EuMn4Al8 [I4/mmm] was studied in ML-DFT-r2SCAN, where its imaginary part of the interband dielectric function at 3 eV equals 16.1.
Within ML-DFT-r2SCAN, hexagonal Hf6ZrZn2 [P-62m] is found to have an imaginary part of the interband dielectric function at 3 eV of 14.5.
Within ML-DFT-r2SCAN, tetragonal O2NiP2 [I4/mmm] is found to have an imaginary part of the interband dielectric function at 3 eV of 4.70.
Within ML-DFT-r2SCAN, orthorhombic CaIr2Sn5 [Immm] is found to have an imaginary part of the interband dielectric function at 3 eV of 15.4.
Within ML-DFT-r2SCAN, orthorhombic Sc2HfNi3 [Cmmm] is found to have an imaginary part of the interband dielectric function at 3 eV of 11.9.
Within ML-DFT-r2SCAN, orthorhombic BaYSc10 [Pmmm] is found to have an imaginary part of the interband dielectric function at 3 eV of 9.0.
Within ML-DFT-r2SCAN, tetragonal ZnMo20Pd3Pt16 [I4mm] is found to have an imaginary part of the interband dielectric function at 3 eV of 23.4.
monoclinic Ti4Re2ON [P2/m] was studied in ML-DFT-r2SCAN, where its imaginary part of the interband dielectric function at 3 eV equals 19.4.